{"formula": "Ru", "sg": "P63/mmc", "case": "dilute Ni solute", "xc": "ML-r2SCAN", "solution energy referenced to the solute's elemental chemical potential [eV]": 0.51}
{"formula": "GaN channel with a La0.8Sm0.2O1.5 dielectric", "xc": "ML-r2SCAN with hybrid band edges", "remark": "a learned potential made the glass; this method failed a lab check; 4f levels left out", "conduction band offset (CBO, La0.8Sm0.2O1.5 relative to GaN) [eV]": 1.61}
{"formula": "Pd4MgTb", "sg": "F-43m, no. 216", "xc": "ML-PBEsol", "bulk resistivity at room temperature [μΩ·cm]": 22.7}
{"formula": "CaSi2Se5", "sg": "Cmce, no. 64", "xc": "ML-r2SCAN", "remark": "without LO-TO splitting", "top zone-centre optical mode [cm⁻¹]": 508}